- tetragonal Sc3Ni7B2 [I4/m]: ML-r2SCAN plasma frequency 2.91 eV